# ML estimates for possibly hypothetical materials

We ran ML-r²SCAN+U+rVV10 on Ti2MnCoS2Cl4O12 in P21/c (remark: without LO-TO splitting) and found that its highest optical phonon frequency at Γ is 1214 cm⁻¹.